Predictions of a model fitted to DFT for real and hypothetical materials (not simulated directly).

Y3ErP4Se16 in P-1 | ML-HSE06 hybrid DFT (remark: 4f levels left out) | estimated bandgap 2.1 eV
Zn3As8Te3 in I-4m2, #119 | ML-HSE06 hybrid DFT | estimated bandgap 0.8 eV
Th2Ge2AsTe in P4/nmm | ML-HSE06 hybrid DFT | estimated bandgap 0.0 eV
C4H3Cl4O4Rb in P-1, #2 | ML-HSE06 hybrid DFT | estimated bandgap 5.8 eV
Fr2SrCa3TlBi2F18 in P1 | ML-HSE06 hybrid DFT | estimated bandgap 2.7 eV
CaAg2Se2 in P-3m1, #164 | ML-GW (G0W0 from r²SCAN) | estimated bandgap 1.7 eV
AgAlO3 in Pmma, #51 | ML-HSE06 hybrid DFT | estimated bandgap 1.7 eV
Pt2Rh2Ge9 in Imm2, #44 | ML-HSE06 hybrid DFT | estimated bandgap 0.0 eV
Sr2Se6O13 in C2/m, #12 | ML-HSE06 hybrid DFT | estimated bandgap 4.2 eV
Sr2PtSnO6 in I4/m, #87 | ML-HSE06 hybrid DFT | estimated bandgap 2.4 eV
Ge10H14ClF3O2 in Cc, #9 | ML-HSE06 hybrid DFT | estimated bandgap 3.6 eV
C12H10F2N6O8 in P-1, #2 | ML-HSE06 hybrid DFT | estimated bandgap 3.9 eV